According to ML-r2SCAN with HSE06's shift, amorphous Te49Zn31Al20 oxide (remark: a learned potential made the glass; this method failed a lab check) has an estimated optical band gap (Tauc) of 3.79 eV.

At the ML-r2SCAN with HSE06's shift level, a-Zr-Sn-In-O (cation ratio Zr:Sn:In = 52:41:7) (remark: a learned potential made the glass; this method failed a lab check) shows an estimated optical band gap (Tauc) of 3.92 eV.

At the ML-r2SCAN with HSE06's shift level, a-Al22.4Hf14.7Ti1.5O52.2N9.2 (remark: a learned potential made the glass; this method failed a lab check) shows an estimated optical band gap (Tauc) of 4.04 eV.

At the ML-r2SCAN with HSE06's shift level, amorphous germanium-arsenic-tellurium (25 at.% Ge, 33 at.% As and 42 at.% Te) (remark: a learned potential made the glass; this method failed a lab check) shows an estimated optical band gap (Tauc) of 0.62 eV.

At the ML-r2SCAN with HSE06's shift level, amorphous Pb-doped B2O3 (4 cation % Pb) (remark: a learned potential made the glass; this method failed a lab check) shows an estimated optical band gap (Tauc) of 6.73 eV.

At the ML-r2SCAN with HSE06's shift level, amorphous Si55Hf35La10 oxide (remark: a learned potential made the glass; this method failed a lab check) shows an estimated optical band gap (Tauc) of 6.17 eV.

At the ML-r2SCAN with HSE06's shift level, amorphous Pb87Ba13 oxide (remark: a learned potential made the glass; this method failed a lab check) shows an estimated optical band gap (Tauc) of 2.54 eV.

At the ML-r2SCAN with HSE06's shift level, amorphous Ti72Pb28 oxide (remark: a learned potential made the glass; this method failed a lab check) shows an estimated optical band gap (Tauc) of 3.65 eV.

At the ML-r2SCAN with HSE06's shift level, amorphous Sn9Te60S31 (remark: a learned potential made the glass; this method failed a lab check) shows an estimated optical band gap (Tauc) of 0.53 eV.

At the ML-r2SCAN with HSE06's shift level, a-Al-Mg-Si-O (cation ratio Al:Mg:Si = 45:36:19) (remark: a learned potential made the glass; this method failed a lab check) shows an estimated optical band gap (Tauc) of 5.39 eV.

At the ML-r2SCAN with HSE06's shift level, a-Sc-Hf-Si-O (cation ratio Sc:Hf:Si = 43:43:14) (remark: a learned potential made the glass; this method failed a lab check) shows an estimated optical band gap (Tauc) of 5.58 eV.

At the ML-r2SCAN with HSE06's shift level, amorphous indium-silicon-tellurium (9 at.% In, 19 at.% Si and 72 at.% Te) (remark: a learned potential made the glass; this method failed a lab check) shows an estimated optical band gap (Tauc) of 0.96 eV.